Calculated results with some random noise added

Compound & Space group & System & Functional & Remark & Result \\
\hline
silicon & - & vacant Si site beside Se in place of one Si atom & approximate HSE06 & at or just beyond a band edge in HSE06 & (+2/+1) level measured from the valence band maximum 0.42 eV \\
WSe2 & - & Ca interstitial in the +2 charge state, bulk 2H & approximate r2SCAN & r2SCAN's barrier changed by -0.26 eV from the smaller supercell to the larger, so it may not be converged in the cell's size & migration barrier (within the (0 0 1) plane) 1.17 eV \\
wurtzite AlN & P63mc & titanium substituting for aluminum beside lithium replacing an aluminum atom & approximate HSE06 & - & binding energy for all-neutral constituents 2.92 eV \\
AlAs & - & Ti substituting Al and migrating via a Al vacancy, q = -2, zinc-blende & approximate r2SCAN & - & activation energy for migration (in all three dimensions) 1.43 eV \\
BeO & P63mc & In migration by the interstitial mechanism, wurtzite, charge +1 & approximate r2SCAN & - & diffusion barrier (in all three dimensions) 2.31 eV \\
monoclinic HfO2 & P21/c & nearest-neighbour configuration of one Li atom in an interstitial position and the Hf vacancy & approximate HSE06 & the host may rearrange around v_Hf–Li_i(+2); a lower state of v_Hf–Li_i(+2) may be missing; the host may rearrange around v_Hf–Li_i(+1) & +2/+1 level below the conduction band minimum 5.69 eV \\
monoclinic ZrO2 & - & complex of Hf at a site normally held by Zr and the F_i defect at nearest-neighbour separation & approximate HSE06 & Hf_Zr–F_i can rearrange into a lower defect & transition level for 0/-1 relative to the VBM 1.24 eV \\
hafnon, HfSiO4 & - & 1NN complex of the H_i defect with Ti substituting for Hf & approximate HSE06 & - & binding energy for all-neutral constituents 2.92 eV \\
zinc-blende GaP & - & La_Ga bound to a nearest-neighbour Ga vacancy carrying total charge -3 & approximate r2SCAN & The r2SCAN search in 216 sites also met a path whose top is at only about 2.2 eV & kinetic barrier to long-range diffusion (in all three dimensions) 2.35 eV \\
4H-SiC & - & Ga on Si's site next to Sc on Si's site & approximate HSE06 & - & thermodynamic 0/-1 level above the valence band -0.19 eV \\
diamond & - & complex of the carbon vacancy and interstitial hydrogen & approximate HSE06 & - & stabilization energy of the pair in v_C(0) + H_i(0) → v_C–H_i(0) 5.81 eV \\
bixbyite In2O3 & - & Mo on In's site next to a vacancy of In & approximate HSE06 & at or just beyond a band edge in HSE06 & CBM-referenced depth of ε(0/-1) 0.35 eV \\
wurtzite GaN & - & B_Ga-C_N pair & approximate HSE06 & - & neutral binding energy 0.23 eV \\
molybdenite (MoS2) & P63/mmc & complex of one F atom in place of a host S atom and F occupying one S site at nearest-neighbour separation & approximate HSE06 & - & binding energy at E_F = the conduction band's bottom 0.36 eV \\
β-Ga2O3 & - & Ti at a site normally held by Ga and a single F atom replacing O on neighbouring sites & approximate HSE06 & - & binding energy of the neutral pair 0.34 eV \\
rock-salt MgO & - & nearest-neighbor pair of a V_Mg vacancy and substitutional F on the O sublattice & approximate HSE06 & - & binding energy of the pair in charge state -1 1.54 eV \\
α-Al2O3 & - & complex of a C_O substitution and Cl at an O site & approximate HSE06 & - & energy lowering upon pairing, C_O(-1) + Cl_O(+1) → C_O–Cl_O(0) 0.83 eV \\
rutile SnO2 & P42/mnm & substitutional N on the O sublattice next to a vacancy on the O site & approximate HSE06 & N_O–v_O(+6) may not be converged; the host may rearrange around N_O–v_O(+6) & ε(+6/+2) − E_V 0.13 eV \\
germanium & - & complex of the As-on-Ge substitution and the Ge vacancy at nearest-neighbour separation & approximate HSE06 & - & binding energy with the Fermi level at the valence band's top 0.43 eV \\
GaAs & F-43m & Zn migration by the interstitial mechanism, zinc-blende, charge +2 & approximate r2SCAN & - & migration energy (in all three dimensions) 0.01 eV \\
α-quartz SiO2 & P3221 & Sn replacing a Si atom paired with Sn replacing a Si atom & approximate HSE06 & - & charge-neutral pair binding energy 0.11 eV \\
zinc-blende SiGe & F-43m & fluorine atom at an interstitial site beside a P_Ge substitution, an ordered alloy & approximate HSE06 & P_Ge–F_i(+2) can rearrange into a lower defect; at or just beyond a band edge in HSE06 & charge transition level (+2/0) below the conduction band minimum 0.96 eV \\
HfZrO4 & Pc & first-neighbour pair formed by Ta occupying one Hf site and substitutional Mg on the Hf site, an ordered alloy & approximate HSE06 & the host may rearrange around Mg_Hf–Ta_Hf(+2); the host may rearrange around Mg_Hf–Ta_Hf(+1) & +2/+1 level relative to the VBM 0.24 eV \\